Estimated by a model fitted to DFT

ML-r²SCAN+rVV10 predicts that the K-ended KMgF3 (001)/Ir (111) interface (remark: this method failed a lab check: a work of adhesion's change between two substrates) has an interface separation energy of 0.41 J m⁻².
ML-r²SCAN+rVV10 predicts that P6222 NbGe2(10-10) on Fm-3m NiSi2(111) has a work of separation per unit area of 2.38 J m⁻².
ML-r²SCAN+rVV10 predicts that the L12 VRh3 (110)/L12 NbRh3 (111) interface has a work of separation per unit area of 4.53 J m⁻².
ML-r²SCAN+rVV10 gives the rhombohedral RbSmSe2 (10-14)/half-Heusler TmNiSb (110) interface a work of separation per unit area of 1.04 J m⁻².
ML-r²SCAN+rVV10 predicts that Im-3m Cr(100) on Cmcm Y3Ge4(001) has a work of separation per unit area of 2.44 J m⁻².
ML-r²SCAN+rVV10 gives Pm-3m LaCd(111) on P63/mmc Ta2GaC(0001) a work of separation per unit area of 2.9 J m⁻².
ML-r²SCAN+rVV10 predicts that the cubic Fe4N (100)/cubic BaO (100) interface (remark: this method failed a lab check: work of separation) has a work of separation per unit area of 1.71 J m⁻².
ML-r²SCAN+rVV10 predicts that Fd-3m ZrMo2(100) on I-42d SiO2(001) (remark: this method failed a lab check: work of separation) has a work of separation per unit area of 2.9 J m⁻².
ML-r²SCAN+rVV10 gives the graphite-type C (0001)/Ca (111) interface (remark: this method failed its lab check) an interface separation energy of 0.73 J m⁻².
ML-r²SCAN+rVV10 gives the monoclinic Gd3BiO3 (20-1)/β-BaCu4S3 (010) interface a work of separation per unit area of 1.42 J m⁻².
ML-r²SCAN+rVV10 gives the CsCl-type YbPd (110)/cubic TiIr3 (110) interface a work of separation per unit area of 3.4 J m⁻².
ML-r²SCAN+rVV10 gives the rhombohedral PdCoO2 (01-15)/tetragonal Fe2B (001) interface a work of separation per unit area of 3.07 J m⁻².